Surrogate-model predictions

[surrogate r2SCAN+rVV10] tetragonal NbTe4(110)/hexagonal MoP(10-10) interface: interfacial work of separation = 0.6 J/m2
[surrogate r2SCAN+rVV10] Fm-3m VH2(110) on P-3m1 MgI2(0001) (remark: this method failed a lab check: work of separation): interfacial work of separation = 0.3 J/m2
[surrogate r2SCAN+rVV10] hexagonal NdGa2(10-12)/tetragonal AgGaSe2(110) interface (remark: this method failed a lab check: work of separation): interfacial work of separation = 1.7 J/m2
[surrogate r2SCAN+rVV10] rhombohedral Bi(0001)/B32 LiGa(111) interface: interfacial work of separation = 0.6 J/m2
[surrogate r2SCAN+rVV10] tetragonal AgLaOS(001)/tetragonal BaCu2O2(001) interface: interfacial work of separation = 1.8 J/m2
[surrogate r2SCAN+rVV10] orthorhombic YAlO3(001)/cubic antiperovskite Sr3BiN(110) interface: interfacial work of separation = 1 J/m2
[surrogate r2SCAN+rVV10] hexagonal SrPd5(0001)/trigonal CaI2(0001) interface (remark: this method failed a lab check: work of separation): interfacial work of separation = 0.6 J/m2
[surrogate r2SCAN+rVV10] Fm-3m Ni(111) on Fm-3m Co(110): interfacial work of separation = 3.9 J/m2
[surrogate r2SCAN+rVV10] P42/mnm MoO2(100) on P4/mcc NbTe4(111): interfacial work of separation = 0.5 J/m2
[surrogate r2SCAN+rVV10] Pbcn Rh2O3(010) on P63/mmc LiO(11-20): interfacial work of separation = 2.3 J/m2
[surrogate r2SCAN+rVV10] cubic ThO2(111)/tetragonal Cu2S(102) interface: interfacial work of separation = 0.9 J/m2
[surrogate r2SCAN+rVV10] ScN(001) with a Zn(0001) overlayer (remark: this method failed its lab check): interfacial work of separation = 1.1 J/m2